# Approximate values from a learned model for known or invented materials (not first-principles results)

We ran ML-r²SCAN on hexagonal LaTeCl in P6̄m2 and found that its average electron effective mass is 0.39 mₑ.
When orthorhombic Ti₁₅Y₆Ca₂O₃₇ in Cmce is calculated with ML-r²SCAN+U, the average electron effective mass is 8.7 mₑ.
We ran ML-r²SCAN on In2PtS4 in Pnma and found that its average electron effective mass is 0.46 mₑ.
When trigonal ordered RbBiSe₀.₅S₁.₅ in P3m1 is calculated with ML-r²SCAN+rVV10, the average electron effective mass is 0.29 mₑ.
We ran ML-r²SCAN+U on tetragonal ZrScCoO₅ in P4mm and found that its average electron effective mass is 3.2 mₑ.
We ran ML-r²SCAN on monoclinic ordered CuIn₀.₅Ga₀.₅S₂ in Cm and found that its average electron effective mass is 0.149 mₑ.
When monoclinic MnTiTl₂O₆ in P2₁/c is calculated with ML-r²SCAN+U, without spin-orbit coupling, over all directions, the average electron effective mass is 0.37 mₑ.
We ran ML-r²SCAN on DyPuO5 in C2/c and found that its average electron effective mass is 3.4 mₑ.
We ran ML-r²SCAN on Na3H2At in C2/c and found that its average electron effective mass is 0.41 mₑ.
When cubic sodium hexafluoroantimonate(V) in Fm3̄m is calculated with ML-r²SCAN, the average electron effective mass is 0.89 mₑ.
We ran ML-r²SCAN on monoclinic Ga₂Mg₃N₄ in C2/m and found that its average electron effective mass is 0.217 mₑ.
We ran ML-r²SCAN on trigonal CsNaSiF₆ in P3̄1c and found that its average electron effective mass is 0.55 mₑ.
We ran ML-r²SCAN+rVV10 on hexagonal Pt₄MgRbBr₉F₁₀ in P6̄m2 and found that its average electron effective mass is 1.35 mₑ.
We ran ML-r²SCAN+rVV10 on monoclinic AlBiI₆ in P2₁/c and found that its average electron effective mass is 1.73 mₑ.
When monoclinic MoK₂P₂O₉ in P2₁/c is calculated with ML-r²SCAN, the average electron effective mass is 10.0 mₑ.
We ran ML-r²SCAN+rVV10 on monoclinic C₃H₅F₅O₂S in P2₁/c and found that its average electron effective mass is 4.0 mₑ.
We ran ML-r²SCAN+U on monoclinic yttrium tungstate in P2/m and found that its average electron effective mass is 2.69 mₑ.
When hexagonal Sr₃Te₂O₉ in P6₃/mmc is calculated with ML-HSE06 with spin-orbit coupling where it matters, over all directions, the average electron effective mass is 0.48 mₑ.
We ran ML-r²SCAN on monoclinic NpPO₄F in P2₁/c and found that its average electron effective mass is 13.7 mₑ.
When triclinic TiB₃Te₃O₁₅ in P1 is calculated with ML-HSE06 with spin-orbit coupling where it matters, over all directions, the average electron effective mass is 1.39 mₑ.
We ran ML-r²SCAN on orthorhombic BiZn₂O₂N in Cmc2₁ and found that its average electron effective mass is 0.68 mₑ.
We ran ML-r²SCAN+rVV10 on triclinic Be₆YLaAs₆ in P1 and found that its average electron effective mass is 0.42 mₑ.
When orthorhombic Sr₃GeAs₄ in Pnma is calculated with ML-r²SCAN+rVV10, the average electron effective mass is 0.65 mₑ.
We ran ML-r²SCAN+rVV10 on monoclinic C₂₆H₂₈At₂N₄O₂RuS₂ in C2 and found that its average electron effective mass is 7.7 mₑ.